compound	space group	theory	least unscreened plasma energy over polarisations [eV]
Ag3Ga	Cmcm	ML-r2SCAN meta-GGA	6.49
Cu3 Ga2 Ir2	C2/m	ML-r2SCAN meta-GGA	4.27
Cu1 In3 Y2	Cm	ML-r2SCAN meta-GGA	3.13
Ca1 Mg4 Pd2	P42/mnm	ML-r2SCAN meta-GGA	5.24
Y6Ga21Co5	Pmma	ML-r2SCAN meta-GGA	1.37
B2Pd9S	P4/mmm	ML-r2SCAN meta-GGA	2.72
Mn1 O1 Sc2 Y1	P4/mmm	ML-r2SCAN meta-GGA	2.89
Al4 Pd5 Zr1	P4/mmm	ML-r2SCAN meta-GGA	5.29
Ga3 Mg6 Sr2	P-62m	ML-r2SCAN meta-GGA	2.96
Ag1 Pt2 W1	P4/mmm	ML-r2SCAN meta-GGA	5.63
Sr2PdNiGa4	Amm2	ML-r2SCAN meta-GGA	3.54
Cu8 Ga8 Li7 Mg8 Ti1	P2/c	ML-r2SCAN meta-GGA	3.20
La1 Ni2 Si2 Ta1	P63/mmc	ML-r2SCAN meta-GGA	2.31
Ac1 Ge4 U3 Y1	P2/m	ML-r2SCAN meta-GGA	1.19
Cu1 Ga1 Hf1	P-6m2	ML-r2SCAN meta-GGA	3.10
Ag9 Ca2 Sr1	R-3m	ML-r2SCAN meta-GGA	4.34